# Estimates from a network trained on simulations for real and hypothetical materials

Calculations on Li_Mg in Cu₂MgSiTe₃S in Cm, #8 with ML-r²SCAN+rVV10 with HSE06 band edges (remark: further charges may be stable) yield a transition level above valence band (0/-1) of 0.06 eV.
With ML-r²SCAN with HSE06 band edges, we obtain for P_S in Cu₆P₄S₉ in P1, #1 (remark: further charges may be stable) a transition level above valence band (0/-1) of 0.50 eV.
Calculations on C_P in SiP in Cmc2₁, #36 with ML-r²SCAN+rVV10 with HSE06 band edges (remark: further charges may be stable) yield a transition level above valence band (0/-1) of 0.69 eV.
With ML-HSE06, we obtain for Va_Au in ScAuSn in F4̄3m, #216 (remark: further charges may be stable) a transition level above valence band (0/-1) of 0.00 eV.
Calculations on Ge_As in Sr₃As₄ in Fdd2, #43 with ML-r²SCAN+rVV10 with HSE06 band edges (remark: further charges may be stable) yield a transition level above valence band (0/-1) of 0.61 eV.
With ML-r²SCAN+rVV10 with HSE06 band edges, we obtain for C_As in Sr₃Si₂As₄ in C2/c, #15 (remark: further charges may be stable) a transition level above valence band (0/-1) of 0.41 eV.
With ML-DD-RSH-CAM, we obtain for Mg_Ga in ordered AgGaTe₀.₅Se₁.₅ in C2, #5 (remark: further charges may be stable) a transition level above valence band (0/-1) of 0.04 eV.
With ML-HSE06, we obtain for Cu vacancy in Cu2CdSiTe2Se2 in C2 (remark: further charges may be stable) a transition level above valence band (0/-1) of 0.05 eV.
With ML-r²SCAN with HSE06 band edges, we obtain for interstitial O in PdSeO4 in C2/c (remark: further charges may be stable) a transition level above valence band (0/-1) of 1.81 eV.
Calculations on Va_Ge in Ca₃La₄Cr₂Ge₁₂O₃₉ in Pmmn, #59 with ML-r²SCAN with HSE06 band edges (remark: further charges may be stable) yield a transition level above valence band (0/-1) of 1.62 eV.
Calculations on W_Nb in Ag₃NbS₄ in P4̄3m, #215 with ML-r²SCAN+rVV10 with HSE06 band edges (remark: further charges may be stable) yield a transition level above valence band (0/-1) of 2.38 eV.
With ML-HSE06, we obtain for W_Ta in NaBaTaNbO₅N in P4mm, #99 (remark: further charges may be stable) a transition level above valence band (0/-1) of 2.85 eV.
Calculations on Oᵢ in BaTi(PO₄)₂ in C2/m, #12 with ML-r²SCAN with HSE06 band edges (remark: further charges may be stable) yield a transition level above valence band (0/-1) of 2.79 eV.
With ML-r²SCAN with HSE06 band edges, we obtain for As_Se in MgAlAsSe in R3m, #160 (remark: further charges may be stable) a transition level above valence band (0/-1) of 0.70 eV.
With ML-r²SCAN with HSE06 band edges, we obtain for B_Si in Li₄Ca₂MgSi₂N₆ in C2/m, #12 (remark: further charges may be stable) a transition level above valence band (0/-1) of 1.10 eV.
Calculations on C_Sb in YPtSb in F4̄3m, #216 with ML-HSE06 (remark: further charges may be stable) yield a transition level above valence band (0/-1) of 0.00 eV.